Note: every value here is a machine-learned estimate of the named method's result; none was calculated or measured. Some random noise has been added.

Q: What is the ML-HSE06 capture energy (drop in energy on adding one neutral interstitial to the neutral cluster) for W at an interstitial site attached to a vacancy whose nearest neighbours include three Se in silicon? A: about 1.3 eV.
In this work, the binding energy (cost of moving the two defects far apart, all species neutral) for the first-neighbour pair formed by a substitutional Sn atom and a single Cu interstitial in Ge at the ML-HSE06 level is 0.32 eV.
The pair binding energy (neutral charge states, negative if unbound) obtained with ML-HSE06 for SiGe, ordered as zinc blende (the real alloy is random) with a single In atom replacing Si sitting right next to one Br atom in place of a host Ge atom is 2.23 eV.
The ML-HSE06 number for the pair stabilization energy (energy saved by combining two neutral defects into a neutral complex) of the 1NN complex of Ge occupying one Si site with a substitutional Ni atom in silicon is about -0.2 eV.
If ML-HSE06 is used for a vacancy decorated with three In on adjacent substitutional sites in silicon after capturing one Ta atom in an interstitial position, the resulting neutral-interstitial binding energy is 1.7 eV.
When substitutional Sn on the Ge site with Mn occupying one Ge site as its nearest neighbour in germanium is treated with ML-HSE06, the complex binding energy (sum of the two neutral formation energies minus that of the neutral pair) is 0.23 eV.
The interstitial trapping energy (energy before capture minus energy after, neutral charge states throughout) obtained with ML-HSE06 for the defect in silicon made by adding interstitial Ti to a vacancy with three Ge on neighbouring lattice sites is 2.82 eV.
ML-HSE06 interstitial-to-cluster binding energy for the MgV cluster in Ge with an interstitial Li atom attached (remark: all defects neutral): about 1.5 eV.
For one Cr atom in an interstitial position immediately neighbouring As occupying one Ge site in SiGe, ordered as zinc blende (the real alloy is random), the pair binding energy (energy of the isolated neutral defects minus that of the neutral pair) at the ML-HSE06 level of theory is 0.3 eV.
With the ML-HSE06 functional, the incremental interstitial binding energy for an extra F atom between lattice sites added to the Se4V cluster in germanium (remark: all defects neutral) works out to about 1.57 eV.
Within the ML-HSE06 approximation, the neutral complex binding energy for Si with an interstitial Ta atom sitting right next to an extra H atom between lattice sites takes the value 1.63 eV.
System: the 1NN complex of an interstitial H atom with one C atom in an interstitial position in SiGe (F-43m); functional: ML-HSE06; neutral-pair binding energy: 2.3 eV.
For the 1NN complex of the Sn-on-Ge substitution with the Al-on-Ge substitution in Ge, ML-HSE06 gives the defect-pair binding energy (all species neutral, positive for attraction) as about 0.05 eV.
For a system consisting of the Fe_i defect and C substituting for Ge in adjacent positions in the Ge lattice, the ML-HSE06 binding energy (energy released when two neutral defects form a neutral pair) is 1.4 eV.
In ML-HSE06, the interstitial-to-cluster binding energy associated with the vacancy-dopant cluster Se3V in Si (Fd-3m) with one Pd atom in an interstitial position attached (remark: all defects neutral) is 2.0 eV.
